Estimates from a network trained on simulations for known or invented materials:

Calculations on a neutral S vacancy in CaPb2BiAuS5 in Cm (S-rich) with ML-r²SCAN+rVV10 yield an energy of formation of 1.90 eV.

With ML-r²SCAN+U, we obtain for neutral Va_Mg in VMgLaO5 in No. 14 (Mg-rich regime) an energy of formation of 9.17 eV.

Calculations on neutral Va_Ca in Ga2Rh3Ca in No. 12 (Ca-rich regime) with ML-r²SCAN yield an energy of formation of 3.82 eV.

Calculations on a neutral N vacancy in FeTi35N36 in P4/mmm (N-rich) with ML-r²SCAN yield an energy of formation of 0.77 eV.